Predictions of a model fitted to DFT for materials that may not exist (not calculations):

formula, space group, case, functional, remark, result
Pt₃CTe, P2₁/c, -, ML-r²SCAN+rVV10, -, bulk modulus B 126 GPa
(0001)-oriented Ba₃H₂Si₂O₆ surface, P3, from the bulk band edges, ML-hybrid DFT (HSE06), -, ionisation energy 4.95 eV
Ti(0001) on BeO(11−20) (wurtzite structure), -, -, ML-r²SCAN+rVV10 with HSE06 band edges, -, barrier height Φ_Bn 4.50 eV
amorphous Si66Ta28Al6 oxynitride with 65% N, -, -, ML-r²SCAN+rVV10, a learned potential made the glass, dens. 5.03 g/cc
Y-Cu-Au-Ga compound Y₂CuAu₃Ga₄, P4̄m2, -, ML-DFT (r2SCAN), -, elastic shear modulus 30.8 GPa
CaMgSn2O6, R3, interstitial F, "an ML model of the study of a defect (r²SCAN, against HSE06's band edges)", further charges may be stable, ΔE_f of the defect at midgap under optimal growth conditions for its formation 2.80 eV
(NH₄)(N₃), Pmna, "(001)-oriented surface, from the bulk band edges", ML-hybrid DFT (HSE06), -, ionisation energy 6.95 eV
LiB₃O₂N₂, P4̄m2, at T = 300 K, ML-DFT (r2SCAN), -, phonon thermal conductivity of the isotopically pure crystal 77 W/(m·K)